ML estimates:

Crystal; Theory; Remark; Unrelaxed work of separation [J/m²]
Pd3Co–a-Al2O3 interface, with 2 interfacial O atoms per nm²; ML-r²SCAN; a learned potential made the glass; 1.6
Sr3Ag–a-Al2O3 interface; ML-r²SCAN; a learned potential made the glass; 2.3
BaTl–a-Al2O3 interface; ML-r²SCAN; a learned potential made the glass; 1.8
NbSr on amorphous HfO2; ML-r²SCAN; a learned potential made the glass; 2.5
Sb3Ru–a-HfSiO4 interface; ML-r²SCAN; a learned potential made the glass; 0.1
Ti3Re–a-SiO2 interface; ML-r²SCAN; a learned potential made the glass; 3.1
crystalline IrAl–a-Al2O3 interface; ML-r²SCAN; a learned potential made the glass; 2.4
Ba3Zn–a-ZrO2 interface; ML-r²SCAN; a learned potential made the glass; 2.9
Ta3Ca on amorphous Al2O3; ML-r²SCAN; a learned potential made the glass; 2.3
Bi3Tc–a-Al2O3 interface; ML-r²SCAN; a learned potential made the glass; 0.2
Si3Cr–a-SiO2 interface; ML-r²SCAN; a learned potential made the glass; 0.5
Ba3Rh on amorphous ZrO2 with 2 O/nm² between them; ML-r²SCAN; a learned potential made the glass; 2.9